# Estimates from a network trained on simulations (not simulated directly)

- KCd2Sb2 in P4/nmm: ML-r2SCAN+rVV10 bulk modulus B0 35.1 GPa